H$_2$MgAg$_3$In$_4$ (P-4m2)
functional: ML-r²SCAN
intraband plasma frequency: 6.1 eV

V$_6$Ni$_{16}$Si$_7$ (Fm-3m)
functional: ML-r²SCAN
intraband plasma frequency: 1.6 eV

Pd$_8$AgBi$_2$ (C2/m)
functional: ML-r²SCAN
intraband plasma frequency: 4.0 eV

CoTaS2 (Cmce)
functional: ML-r2SCAN+rVV10
intraband plasma frequency: 0.9 eV

Sr$_2$TaIr (R3m)
functional: ML-r2SCAN+rVV10
intraband plasma frequency: 2.8 eV

Y9Mg3ScZn7 (R3)
functional: ML-r²SCAN
intraband plasma frequency: 2.2 eV

Y$_4$PtAsS$_2$ (P2/m)
functional: ML-r²SCAN
intraband plasma frequency: 2.8 eV

Dy$_3$Ni$_{19}$B$_{10}$ (C2/m)
functional: ML-r²SCAN
intraband plasma frequency: 2.3 eV